Rough figures, taken from calculations and perturbed at random

When a pair made of an As substitutional on Si and a N substitutional on O in alpha-quartz O2Si is calculated with approximate HSE06 (remark: the host may rearrange around As_Si–N_O(-2)), the pairing energy ((As_Si-N_O)′′ formed from As_Si′ + N_O′, energy cost of separating the pair) is -0.59 eV. We ran approximate HSE06 on Te on Sb's site next to Zn on Ga's site in zinc-blende GaSb (F-43m) and found that its pairing energy (Fermi level in the middle of the gap, energy cost of separating the pair) is 0.2 eV. When N on O's site next to a vacancy of Mg in MgO (Fm-3m) is calculated with approximate HSE06 (remark: N_O–v_Mg can rearrange into a lower defect), the pairing energy (Fermi level at the conduction band minimum, energy cost of separating the pair) is -1.89 eV. We ran approximate HSE06 on a pair made of substitutional As and substitutional C in diamond cubic Si and found that its pairing energy ((As_Si-C_Si)× formed from As_Si• + C_Si× + e⁻, energy cost of separating the pair) is 0.06 eV. When an oxygen–zinc divacancy in GaInO4Zn (P2/m) (an ordered alloy) is calculated with approximate HSE06 (remark: the host may rearrange around v_Zn(0)), the pairing energy (neutral pair from neutral constituents, energy cost of separating the pair) is 4.88 eV. We ran approximate HSE06 on Ga on Hf's site next to Ta on Hf's site in HfZrO4 (Pc) (an ordered alloy) (remark: some electrons of Ga_Hf–Ta_Hf(-4) may be the host's own; the host may rearrange around Ga_Hf–Ta_Hf(-4); some electrons of Ta_Hf(-3) may be the host's own) and found that its pairing energy ((Ga_Hf-Ta_Hf)′′′′ formed from Ga_Hf′ + Ta_Hf′′′, energy cost of separating the pair) is -0.45 eV. We ran approximate HSE06 on Ga on As's site next to In on Ga's site in zinc-blende GaAs (F-43m) and found that its pairing energy ((Ga_As-In_Ga)× formed from Ga_As× + In_Ga×, energy cost of separating the pair) is 0.73 eV. When a pair made of a C substitutional on Ga and an In substitutional on Ga in wurtzite GaN (P6_3mc) is calculated with approximate HSE06, the pairing energy ((C_Ga-In_Ga)•• formed from C_Ga•• + In_Ga×, energy cost of separating the pair) is 0.56 eV. When a pair made of a N substitutional on O and a N substitutional on O in polar orthorhombic HfO2 (Pca2_1) is calculated with approximate HSE06, the pairing energy ((N_O-N_O)••• formed from N_O• + N_O••, energy cost of separating the pair) is 3 eV. When C on N's site next to O on N's site in BN (F-43m) is calculated with approximate HSE06, the pairing energy ((C_N-O_N)• formed from C_N× + O_N•, energy cost of separating the pair) is 0.34 eV. We ran approximate HSE06 on a pair made of a C substitutional on O and a Ge substitutional on Al in alpha-Al2O3 and found that its pairing energy ((C_O-Ge_Al)′ formed from C_O′′ + Ge_Al•, energy cost of separating the pair) is 2.85 eV. We ran approximate HSE06 on a pair made of a Nb substitutional on Sn and the O vacancy in rutile O2Sn (P4_2/mnm) and found that its pairing energy (Fermi level in the middle of the gap, energy cost of separating the pair) is -0.62 eV. We ran approximate HSE06 on a pair made of a Ca substitutional on Ga and a Si substitutional on Ga in β-Ga2O3 and found that its pairing energy ((Ca_Ga-Si_Ga)• formed from Ca_Ga× + Si_Ga•, energy cost of separating the pair) is 0.46 eV. When a pair made of substitutional N and substitutional P in cubic diamond (C) is calculated with approximate HSE06, the pairing energy ((N_C-P_C)× formed from N_C′ + P_C•, energy cost of separating the pair) is 2.5 eV. When a pair made of an Al substitutional on Zr and a C substitutional on O in monoclinic O2Zr is calculated with approximate HSE06, the pairing energy ((Al_Zr-C_O)•• formed from Al_Zr′ + C_O•••, energy cost of separating the pair) is 2.7 eV. We ran approximate HSE06 on Al on Si's site next to O on N's site in Si2N2O (Cmc21) (remark: the host may rearrange around Al_Si–O_N(-2)) and found that its pairing energy ((Al_Si-O_N)′′ formed from Al_Si′ + O_N′, energy cost of separating the pair) is -0.01 eV. When P on Ge's site next to a vacancy of O in alpha-quartz GeO2 (P3121) is calculated with approximate HSE06, the pairing energy ((P_Ge-V_O)• formed from P_Ge• + V_O×, energy cost of separating the pair) is -1.59 eV. When Mg on Al's site next to Zn on Al's site in wurtzite AlN (P63mc) is calculated with approximate HSE06, the pairing energy ((Mg_Al-Zn_Al)′′ formed from Mg_Al′ + Zn_Al′, energy cost of separating the pair) is -0.62 eV. We ran approximate HSE06 on a vacancy of Ge next to interstitial H in zinc-blende SiGe (F-43m) (an ordered alloy) (remark: v_Ge–H_i(0) can rearrange into a lower defect; v_Ge(-1) can rearrange into a lower defect) and found that its pairing energy ((V_Ge-H_i)× formed from V_Ge′ + H_i•, energy cost of separating the pair) is 2.46 eV. We ran approximate HSE06 on a pair made of an In substitutional on Zn and a N substitutional on Se in zinc-blende SeZn (F-43m) and found that its pairing energy (neutral pair from neutral constituents, energy cost of separating the pair) is 2.77 eV. We ran approximate HSE06 on a pair made of a B substitutional on Si and a Cl substitutional on C in 4H-CSi (P6_3mc) and found that its pairing energy ((B_Si-Cl_C)× formed from B_Si′ + Cl_C•, energy cost of separating the pair) is 2.04 eV. We ran approximate HSE06 on a pair made of a La substitutional on Zr and an Y substitutional on Zr in O4SiZr (I4_1/amd) and found that its pairing energy ((La_Zr-Y_Zr)′′ formed from La_Zr′ + Y_Zr′, energy cost of separating the pair) is -0.14 eV. We ran approximate HSE06 on Si on As's site next to a vacancy of B in cubic BAs (F-43m) and found that its pairing energy (neutral pair from neutral constituents, energy cost of separating the pair) is 0.81 eV. When a pair made of an Al substitutional on Si and O in an interstitial position in beta-N4Si3 (P6_3/m) is calculated with approximate HSE06 (remark: the host may rearrange around Al_Si–O_i(-3); the host may rearrange around O_i(-2)), the pairing energy (Fermi level at the conduction band minimum, energy cost of separating the pair) is -0.64 eV.